ML-r2SCAN gives a Ge4Lu3(110) slab [Cmcm, #63] a WF of 3.9 eV.
ML-r2SCAN+rVV10 gives an Ir2P2Rb(100) slab [I4/mmm, #139] a WF of 3.4 eV.
ML-r2SCAN+rVV10 predicts that a Ca3N2Si(101) slab [Pmmn, #59] has a WF of 2.5 eV.
ML-PBEsol predicts that an InRu2Th2(100) slab [P4/mbm, #127] has a WF of 3.5 eV.